Estimates for ideal, clean interfaces

TmAu(110) [Pm-3m] deposited on YN(100) [Fm-3m]
functional: ML-estimated r²SCAN+rVV10
remark: this method failed a lab check: work of separation
work of separation: 1.61 J/m²

Cu(111) [Fm-3m] deposited on BN(111)A [F-43m]
functional: ML-estimated r²SCAN+rVV10
remark: this method failed a lab check: work of separation
work of separation: 1.97 J/m²

Pm-3m FeNi3(110) on P213 PtAl(100)
functional: ML-estimated r²SCAN+rVV10
work of separation: 3.37 J/m²

P4/nmm SrHCl(001) on P4/nmm Bi2OS2(001)
functional: ML-estimated r²SCAN+rVV10
work of separation: 0.42 J/m²